Machine-learning estimates for real and hypothetical materials (not simulated directly)

Q: What does ML-r2SCAN+rVV10 with HSE06 band edges give for Cu(001) on CaF2(110) (fluorite structure)?
A: The Schottky barrier height for electrons is 4.24 eV.

Task: estimate the ML-r2SCAN+rVV10 with HSE06 band edges result for a film of Au(111) on Si-ended La2SiO5(010) (X1 oxyorthosilicate type).
Answer: Schottky barrier height for electrons 3.15 eV

Q: What does ML-r2SCAN give for orthorhombic B2PSb4TaTi12 (Pmma) (remark: without LO-TO splitting)?
A: The ω_max(Γ) is 612 cm⁻¹.

Q: What does ML-r2SCAN with HSE06 band edges give for NbC on c-BN(110) (remark: this method failed a lab check)?
A: The Schottky barrier height for electrons is 2.90 eV.

Q: What does ML-r2SCAN give for ScRuPdSn (F-43m)?
A: The formation energy from the elements is -0.67 eV atom⁻¹.

Q: What does ML-r2SCAN+rVV10 with HSE06 band edges give for the D8m W5Si3(110)/tetragonal Ba2ZrO4(001) interface (remark: this method failed a lab check)?
A: The Schottky barrier height for electrons is 0.61 eV.

Q: What does ML-HSE06 + spin-orbit coupling give for the interface of Ge with GaAs1−xPx (x = 0.1875) on a (001) Si0.25Ge0.75 substrate (remark: this method failed a lab check)?
A: The Ec(GaAs0.8125P0.1875) - Ec(Ge) is 0.08 eV.

Task: estimate the ML-r2SCAN+rVV10 with HSE06 band edges result for cubic CoAl2O4(100) on an orthorhombic AlInN2(100) [wurtzite (11-20)] substrate, lattice match 2.
Answer: Ev(CoAl2O4) - Ev(AlInN2) -0.36 eV

Task: estimate the ML-r2SCAN+rVV10 result for a-Ge26Te48Se26 (at.%) (remark: a learned potential made the glass).
Answer: Young modulus 18.1 GPa

Task: estimate the ML-r2SCAN result for hexagonal SiV (P-6m2).
Answer: rigidity modulus 100 GPa

Task: estimate the ML-HSE06 result for C_O in orthorhombic gold sesquioxide (Fdd2) (remark: further charges may be stable).
Answer: ε(0/-) − Ev 2.01 eV

Q: What does ML-r2SCAN give for an amorphous SiO2/HfO2 gate stack with 75% Ho–25% Sc oxide dipole layer (remark: a learned potential made the glass; this method failed a lab check; the HfO2 is largely crystalline)?
A: The threshold voltage shift is -0.303 V.

Q: What does ML-r2SCAN+rVV10 give for a film of Cu(001) on TiO2(100) (rutile structure) (remark: this method failed a lab check)?
A: The W_sep is 0.89 J/m^2.

Task: estimate the ML-r2SCAN result for LaMg4MnTe2S5 (P222) (remark: without LO-TO splitting).
Answer: ω_max(Γ) 367 cm⁻¹

Task: estimate the ML-r2SCAN result for tetragonal CoSm2Zn2 (P4/mbm).
Answer: resistivity ρ at 300 K 86 micro-ohm cm

Task: estimate the ML-r2SCAN+rVV10 with HSE06 band edges result for the 3C-Ag(111)/orthorhombic YCuS2(100) interface (remark: this method failed a lab check).
Answer: Schottky barrier height for electrons 0.79 eV